NiAl(110)/wurtzite-type BeO(11−20) stack; ML-r2SCAN+rVV10 with HSE06 band edges; Schottky barrier height for electrons 5.0 eV
Na(110) on Sr-ended SrHfO3(101) (orthorhombic perovskite structure); ML-r2SCAN+rVV10 with HSE06 band edges; Schottky barrier height for electrons 1.9 eV
Au(111)/orthorhombic perovskite-type CaZrO3(001) stack; ML-r2SCAN+rVV10 with HSE06 band edges; Schottky barrier height for electrons 2.7 eV
Ag(001)/molybdite-type MoO3(100) stack; ML-r2SCAN+rVV10 with HSE06 band edges; Schottky barrier height for electrons 0.4 eV
Pb(001)/sinoite-type Si2N2O(010) stack; ML-r2SCAN+rVV10 with HSE06 band edges; Schottky barrier height for electrons 4.2 eV
Rh(001)/orthorhombic perovskite-type YAlO3(100) stack; ML-r2SCAN+rVV10 with HSE06 band edges; Schottky barrier height for electrons 3.7 eV
Ir(001) on B2O3(01−11) (trigonal boria structure); ML-r2SCAN+rVV10 with HSE06 band edges; Schottky barrier height for electrons 4.1 eV
Pb(111) on YAlO3(100) (orthorhombic perovskite structure); ML-r2SCAN+rVV10 with HSE06 band edges; Schottky barrier height for electrons 3.1 eV
Au(111)/litharge-type PbO(001) stack; ML-r2SCAN+rVV10 with HSE06 band edges; Schottky barrier height for electrons 1.0 eV
Au(001)/rutile-type MgF2(101) stack; ML-r2SCAN+rVV10 with HSE06 band edges; Schottky barrier height for electrons 3.8 eV
Nb(110)/Sn-terminated orthorhombic perovskite-type SrSnO3(010) stack; ML-r2SCAN+rVV10 with HSE06 band edges; Schottky barrier height for electrons 0.1 eV
Sc(0001)/SrO-terminated cubic perovskite-type SrTiO3(001) stack; ML-r2SCAN+rVV10 with HSE06 band edges; Schottky barrier height for electrons 0.0 eV
Zn(0001) on GeO2(101) (rutile structure); ML-r2SCAN+rVV10 with HSE06 band edges; Schottky barrier height for electrons 0.3 eV
In(101)/Pb-terminated tetragonal perovskite-type PbTiO3(100) stack; ML-r2SCAN+rVV10 with HSE06 band edges; Schottky barrier height for electrons 1.1 eV
Ru(0001)/orthorhombic perovskite-type LaInO3(010) stack; ML-r2SCAN+rVV10 with HSE06 band edges; Schottky barrier height for electrons 1.8 eV
Co(0001)/orthorhombic perovskite-type NaTaO3(010) stack; ML-r2SCAN+rVV10 with HSE06 band edges; Schottky barrier height for electrons 0.4 eV
Au(001)/X2 oxyorthosilicate-type Y2SiO5(001) stack; ML-r2SCAN+rVV10 with HSE06 band edges; Schottky barrier height for electrons 4.1 eV
Ni(001)/scheelite-type HfGeO4(112) stack; ML-r2SCAN+rVV10 with HSE06 band edges; Schottky barrier height for electrons 2.8 eV
Tl(0001)/rutile-type MgF2(110) stack; ML-r2SCAN+rVV10 with HSE06 band edges; Schottky barrier height for electrons 2.1 eV
TiAl(101)/lithium niobate-type LiTaO3(11−20) stack; ML-r2SCAN+rVV10 with HSE06 band edges; Schottky barrier height for electrons 0.9 eV
Cd(0001) on NaF(001) (rock salt structure); ML-r2SCAN+rVV10 with HSE06 band edges; Schottky barrier height for electrons 3.7 eV
Bi(0001)/ZrO2(001) (baddeleyite type) stack; ML-r2SCAN+rVV10 with HSE06 band edges; Schottky barrier height for electrons 1.4 eV
Sb(0001) on ZrO2(001) (baddeleyite structure); ML-r2SCAN+rVV10 with HSE06 band edges; Schottky barrier height for electrons 1.5 eV
Au(111) on ScN(001) (rock salt structure); ML-r2SCAN+rVV10 with HSE06 band edges; Schottky barrier height for electrons 0.2 eV
Al3Sc(111)/rock salt-type KBr(110) stack; ML-r2SCAN+rVV10 with HSE06 band edges; Schottky barrier height for electrons 2.1 eV
Pd(111)/Sr-terminated orthorhombic perovskite-type SrHfO3(101) stack; ML-r2SCAN+rVV10 with HSE06 band edges; Schottky barrier height for electrons 3.3 eV
Ir(111) on TeO2(100) (paratellurite structure); ML-r2SCAN+rVV10 with HSE06 band edges; Schottky barrier height for electrons 2.2 eV
Ru(0001)/Ga2O3(100) (β-gallia type) stack; ML-r2SCAN+rVV10 with HSE06 band edges; Schottky barrier height for electrons 0.6 eV
Rh(111)/ilmenite-type MgTiO3(10−14) stack; ML-r2SCAN+rVV10 with HSE06 band edges; Schottky barrier height for electrons 1.5 eV
TiN(001) on Si3N4(10−10) (α-silicon nitride structure); ML-r2SCAN+rVV10 with HSE06 band edges; Schottky barrier height for electrons 3.6 eV
Pb(001) on LiCl(001) (rock salt structure); ML-r2SCAN+rVV10 with HSE06 band edges; Schottky barrier height for electrons 3.7 eV
Co(0001) on Mg2SiO4(100) (olivine structure); ML-r2SCAN+rVV10 with HSE06 band edges; Schottky barrier height for electrons 3.5 eV